| formula | symmetry | functional | R(650 nm) [%] |
|---|---|---|---|
| intermetallic Sr2PdZn3Sn4 | P-4m2 | ML-r2SCAN | 50.9 |
| intermetallic YSrNi4 | F-43m | ML-r2SCAN | 61.1 |
| HfVCIn | P63mc | ML-r2SCAN | 50.4 |
| intermetallic LaFe5Ir2 | Immm | ML-r2SCAN | 57.7 |
| La2Zn6Al3 | P-62m | ML-r2SCAN | 57.7 |
| osmium palladium gold oxide Os2PdAuO4 | R3m | ML-r2SCAN | 40.2 |
| LaYMn2Ge3As3 | P63/mmc | ML-r2SCAN | 47.6 |
| barium copper silicide BaCu2Si3 | Cmcm | ML-r2SCAN | 50.5 |
| KMgNpS4 | P21/m | ML-r2SCAN | 24.5 |
| NiRhSn4 | I422 | ML-r2SCAN | 56.5 |
| Sc2In3HgGeIr6 | P-42m | ML-r2SCAN | 54.3 |
| yttrium hafnium gold silicide YHf2Au4Si4 | Immm | ML-r2SCAN | 50.1 |